Task: estimate the ML-r²SCAN result for Rb2YPd5As2 in Cmcm.
Answer: cohesive energy 3.79 eV/atom

Task: estimate the ML-r²SCAN result for GaMg3La in #1.
Answer: lowest plasmon 11.4 eV

Q: What does ML-r2SCAN+rVV10 give for AuRuBaSi2 in #129?
A: The permittivity at 633 nm (ε1) is -1.5.

Q: What does ML-r²SCAN give for AlZnTc2 in #123?
A: The transverse sound speed is 3.07 km/s.

Task: estimate the ML-r2SCAN+rVV10 shifted to the HSE06 gap result for WO2I2 (tungsten diiodide dioxide) in #139.
Answer: onset of direct absorption at 1 per μm 1.20 eV

Q: What does ML-r²SCAN give for Al3IrFe2 in #123?
A: The elastic constant (C11) is 276 GPa.

Task: estimate the ML-r²SCAN result for RhPt6Zn in P4/mmm.
Answer: interband ε2 (0.75 eV) 84

Q: What does ML-r²SCAN give for SnTl2O3 in #62?
A: The elastic constant (C44) is 23.2 GPa.

Task: estimate the ML-r2SCAN+U result for MnCsPO3F3 in #9.
Answer: distance to the next conduction band of its spin 0.22 eV

Task: estimate the ML-r2SCAN+rVV10 shifted to the HSE06 gap result for P14H10Ga2N6 in #14.
Answer: birefringence at 589 nm 0.220

Q: What does ML-r²SCAN give for Cu3S2O9 in #2?
A: The density is 4.10 g/cm³.

Task: estimate the ML-r²SCAN result for Ir2La3Ge3 in #63.
Answer: bulk over shear modulus 2.75